| compound | space group | method | bulk modulus [GPa] |
|---|---|---|---|
| triclinic VMo4O12 | P-1 | ML-r2SCAN+U | 94 |